ML-DFT (r2SCAN) predicts that Ni<sub>3</sub>Sn<sub>4</sub> (R-3m, rhombohedral) has a predicted band gap of 0.00 eV.
ML-DFT (r2SCAN) predicts that TiGa<sub>2</sub>Cr (F-43m, cubic) has a plasma frequency of 2.94 eV.
ML-G0W0 with spin-orbit coupling predicts that Be<sub>5</sub>TiN<sub>4</sub> (Pnnm, orthorhombic) has a predicted band gap of 1.93 eV.
ML-GW (G0W0@r²SCAN) predicts that Ag3V5O14 (P31m) has a predicted band gap of 2.17 eV.
ML-DFT (r2SCAN) predicts that a dilute Ca solute in Fe (P4132) has a heat of solution from its element of 3.01 eV.
ML-HSE06 with spin–orbit coupling gives Al0.9375Ga0.0625As0.75P0.25/In0.3125Ga0.6875P on AlAs0.9375P0.0625(001) (remark: this method failed a lab check) an electron barrier from the first layer into the second of 0.22 eV.
ML-DFT (r2SCAN) predicts that the (210) face of MgMnCu<sub>4</sub> (F-43m, cubic) has a work function of 4.15 eV.
ML-DFT (r2SCAN) predicts that the (111) face of MnSnS<sub>3</sub> (P2<sub>1</sub>/c, monoclinic) has a surface energy of 0.25 J/m².
ML-DFT (r2SCAN) gives a dilute Ir solute in Pt a heat of solution from its element of 0.07 eV.
ML-r²SCAN+rVV10 predicts that I-42m Ag<sub>2</sub>BaGeS<sub>4</sub> (110) on a C2/c ZnSiO<sub>3</sub> (100) substrate (remark: this method failed a lab check) has a work of separation of 1.19 J/m².
ML-DFT (r2SCAN) gives a neutral missing O atom in HfSi<sub>2</sub>O<sub>6</sub> (Pmn2<sub>1</sub>, orthorhombic) (at the O-rich extreme) a defect formation energy of 5.64 eV.
ML-hybrid DFT (HSE06) predicts that H in an interstitial position in AgHg<sub>2</sub>BS<sub>4</sub> (Pmn2<sub>1</sub>, orthorhombic) (remark: further charges may be stable) has a transition level above valence band (+1/0) of 1.61 eV.
ML-DFT (r2SCAN) gives BaBi<sub>2</sub>Si<sub>3</sub>O<sub>9</sub>(TeO<sub>3</sub>) (P2<sub>1</sub>3, cubic) a shear modulus of 44.5 GPa.
ML-hybrid DFT (HSE06) predicts that amorphous Mg58Ru29Al7Ti6 oxide (remark: a learned potential made the glass) has a predicted gap with tail states of 3.76 eV.
ML-DFT (r2SCAN) predicts that Pt<sub>2</sub>NiGa (I4/mmm, tetragonal) has a shear modulus of 77 GPa.
ML-hybrid DFT (HSE06) predicts that antisite S on the Ho sublattice in Ho<sub>2</sub>S<sub>2</sub>Se (R-3m, rhombohedral) (remark: further charges may be stable; 4f levels left out) has a transition level above valence band (+1/0) of 0.79 eV.